Machine-learning estimates, not calculations

LiH (100)/KMgF$_{3}$ (110) interface
functional: surrogate r²SCAN+rVV10
work of separation: 0.45 J m-2

ZnSe$_{2}$ (100)/AgLaOS (001) interface
functional: surrogate r²SCAN+rVV10
work of separation: 0.81 J m-2

TiSi (001)/PdSb$_{2}$ (110) interface
functional: surrogate r²SCAN+rVV10
work of separation: 1.99 J m-2

CuTe (001)/AlP (111)A interface
functional: surrogate r²SCAN+rVV10
remark: this method failed a lab check: work of separation
work of separation: 0.36 J m-2

Pt$_{2}$Si (100)/PtS (110) interface
functional: surrogate r²SCAN+rVV10
remark: this method failed a lab check: work of separation
work of separation: 1.86 J m-2

Ag (100)/VP (10$\bar{1}$0) interface
functional: surrogate r²SCAN+rVV10
work of separation: 1.82 J m-2

Pb (001) coating on ScPO$_{4}$ (100)
functional: surrogate r²SCAN+rVV10
remark: this method failed a lab check: a work of adhesion's change between two substrates
work of separation: 0.37 J m-2

Sr (001) coating on corundum-structured Ga$_{2}$O$_{3}$ (0001)
functional: surrogate r²SCAN+rVV10
remark: this method failed a lab check: a work of adhesion's change between two substrates
work of separation: 2.41 J m-2

CuAu(101) on MgWO4(−111) (wolframite structure)
functional: surrogate r²SCAN+rVV10
remark: this method failed a lab check: a work of adhesion's change between two substrates
work of separation: 0.6 J m-2

TaIr$_{3}$ (110)/VIr$_{3}$ (100) interface
functional: surrogate r²SCAN+rVV10
work of separation: 6.08 J m-2

MgB$_{2}$ (10$\bar{1}$1)/TbNiSb (110) interface
functional: surrogate r²SCAN+rVV10
remark: this method failed a lab check: work of separation
work of separation: 2.01 J m-2

PtGe (101)/MoC (11$\bar{2}$0) interface
functional: surrogate r²SCAN+rVV10
work of separation: 3.11 J m-2

NaScO$_{2}$ (10$\bar{1}$4)/KCl (100) interface
functional: surrogate r²SCAN+rVV10
work of separation: 0.36 J m-2

P6/mmm YGa2(10-11) on Fd-3m Ge(110)
functional: surrogate r²SCAN+rVV10
remark: this method failed a lab check: work of separation
work of separation: 2.05 J m-2

Pm-3m LuMg(110) on Pnma Sr2Si(010)
functional: surrogate r²SCAN+rVV10
remark: this method failed a lab check: work of separation
work of separation: 1.47 J m-2

cubic BN (111)A/CeO$_{2}$ (111) interface
functional: surrogate r²SCAN+rVV10
work of separation: 1.29 J m-2

Pm-3m NbO(100) on Fm-3m TbTe(100)
functional: surrogate r²SCAN+rVV10
work of separation: 2.35 J m-2

MoSe$_{2}$ (0001)/RbErS$_{2}$ (0001) interface
functional: surrogate r²SCAN+rVV10
work of separation: 0.25 J m-2

Os (0001)/Ti (0001) interface
functional: surrogate r²SCAN+rVV10
work of separation: 6.22 J m-2

Ba$_{3}$SnO (111)/NiGe (101) interface
functional: surrogate r²SCAN+rVV10
work of separation: 2 J m-2

P63/mcm Hf5Si3(0001) on Fm-3m Mg2Ge(111)
functional: surrogate r²SCAN+rVV10
remark: this method failed a lab check: work of separation
work of separation: 2.61 J m-2

PtGe (001)/ZrB$_{12}$ (100) interface
functional: surrogate r²SCAN+rVV10
work of separation: 2.46 J m-2

hexagonal CdS (10$\bar{1}$0)/CsICl$_{2}$ (10$\bar{1}$1) interface
functional: surrogate r²SCAN+rVV10
work of separation: 0.41 J m-2

Fd-3m TiW(111) [bcc (111)] on I4/mmm Th2N2Te(103)
functional: surrogate r²SCAN+rVV10
remark: this method failed a lab check: work of separation
work of separation: 2.05 J m-2

VNi$_{3}$ (112)/TiAl$_{3}$ (112) interface
functional: surrogate r²SCAN+rVV10
work of separation: 4.29 J m-2

Ti$_{6}$Ge$_{5}$ (010)/Ge (100) interface
functional: surrogate r²SCAN+rVV10
remark: this method failed a lab check: work of separation
work of separation: 2.1 J m-2

P6/mmm ThNi2(0001) on Pm-3m HoRh(111)
functional: surrogate r²SCAN+rVV10
work of separation: 3.97 J m-2

LaZn (110)/Ag$_{3}$Sn (100) interface
functional: surrogate r²SCAN+rVV10
work of separation: 1.87 J m-2

Al (111) coating on LaAlO$_{3}$ (10$\bar{1}$0)
functional: surrogate r²SCAN+rVV10
remark: this method failed a lab check: a work of adhesion's change between two substrates
work of separation: 1.05 J m-2

Fm-3m ZrN(100) on Fm-3m Cs2ZrCl6(100)
functional: surrogate r²SCAN+rVV10
remark: this method failed a lab check: work of separation
work of separation: 0.3 J m-2

TaB (010)/NiF$_{2}$ (100) interface
functional: surrogate r²SCAN+rVV10
remark: this method failed a lab check: work of separation
work of separation: 1.74 J m-2

Ca$_{2}$SiO$_{4}$ (110)/monoclinic BiVO$_{4}$ (11$\bar{1}$) interface
functional: surrogate r²SCAN+rVV10
work of separation: 1.27 J m-2